Estimates for ideal, clean interfaces

Formula & Functional & Remark & Work of separation [J/m²] \\
\hline
Mo(110)/In2O3(11−20) (corundum type) stack & estimated r2SCAN+rVV10 & this method failed a lab check: a work of adhesion's change between two substrates & 3.13 \\
I4/mmm Y2BiO2(001) on Pnma NiGe(011) & estimated r2SCAN+rVV10 & - & 2.38 \\
Ru(0001)/hexagonal BN(0001) & estimated r2SCAN+rVV10 & this method failed a lab check: work of separation & 0.45 \\
P42/mnm ZnSb2O6(100) on P41212 TeO2(101) & estimated r2SCAN+rVV10 & - & 0.91 \\
SrTiO3(100)/cubic CdSe(100) & estimated r2SCAN+rVV10 & - & 0.74 \\
V2AlC(10-10)/MoSe2(0001) & estimated r2SCAN+rVV10 & this method failed a lab check: work of separation & 0.59 \\
Mo2GaC(0001)/CoGe2(201) & estimated r2SCAN+rVV10 & - & 4.24 \\
Fd-3m ZrMo2(110) on F-43m CdSe(110) & estimated r2SCAN+rVV10 & this method failed a lab check: work of separation & 2.26 \\
Ru(0001)/NbGe2(10-11) & estimated r2SCAN+rVV10 & - & 4.06 \\
P4/mbm Mo3B2(100) on I41md TaP(101) & estimated r2SCAN+rVV10 & - & 4.06 \\
ScPt(110)/MoSe2(0001) & estimated r2SCAN+rVV10 & this method failed a lab check: work of separation & 0.89 \\
FePt(001)/cubic GeTe(100) & estimated r2SCAN+rVV10 & this method failed a lab check: work of separation & 2.64 \\
CsH(110)/cubic ZrO2(110) & estimated r2SCAN+rVV10 & - & 1.1 \\
P-3m1 ZrS2(0001) on P3121 GaAsO4(0001) & estimated r2SCAN+rVV10 & - & 0.49 \\
R-3 NiTiO3(0001) on P63/mmc Li3P(10-10) & estimated r2SCAN+rVV10 & - & 1.69 \\
R-3m Bi(0001) on R-3m Sr2NI(0001) & estimated r2SCAN+rVV10 & this method failed a lab check: work of separation & 0.2 \\
NbC(100)/InBr(110) & estimated r2SCAN+rVV10 & this method failed a lab check: work of separation & 0.55 \\
LiAlGe(110)/RbNdS2(10-14) & estimated r2SCAN+rVV10 & - & 0.65 \\
TiN(001)/MgB-terminated aluminium diboride-structured MgB2(10−14) stack & estimated r2SCAN+rVV10 & this method has passed no lab check, and failed one on pairs that react & 1.56 \\
ZnF2(101)/SrTa4O11(11-22) & estimated r2SCAN+rVV10 & - & 0.82 \\
Ti4O5(100)/PbSe(100) & estimated r2SCAN+rVV10 & this method failed a lab check: work of separation & 1.43 \\
Cmcm Pd3Te2(021) on P-6m2 TaN(10-11) & estimated r2SCAN+rVV10 & - & 3.44 \\
Nb3S4(10-10)/Ca3PN(110) & estimated r2SCAN+rVV10 & this method failed a lab check: work of separation & 2.09 \\
RbLuS2(0001)/Tl2O(0001) & estimated r2SCAN+rVV10 & - & 0.25 \\
Pnma CaH2(011) on Pnma YScO3(001) & estimated r2SCAN+rVV10 & - & 1.96 \\